{"compound": "TeSe2", "space_group": "R-3m, no. 166", "system": "H at an interstitial site (H(i)), growth conditions giving the lowest defect formation energy", "method": "ML-r2SCAN+rVV10 with HSE06 band edges", "remark": "further charges may be stable", "E_f(q = +1, EF = E_VBM) [eV]": 0.71}
{"compound": "palmierite-type Sr3(VO4)2", "system": "Cl on the O site (Cl(O)), growth conditions giving the lowest defect formation energy", "method": "ML-r2SCAN with HSE06 band edges", "remark": "further charges may be stable", "E_f(q = +1, EF = E_VBM) [eV]": -1.45}
{"compound": "AgHg2GaS4", "space_group": "I-4, no. 82", "system": "O on the S site (O(S)), growth conditions giving the lowest defect formation energy", "method": "ML-r2SCAN with HSE06 band edges", "remark": "further charges may be stable", "E_f(q = +1, EF = E_VBM) [eV]": 1.27}
{"compound": "Cd2Bi2O5", "space_group": "P21/m", "system": "Cl on O's site, in the growth that favours it most", "method": "ML-r2SCAN with HSE06 band edges", "remark": "further charges may be stable", "E_f(q = +1, EF = E_VBM) [eV]": -0.56}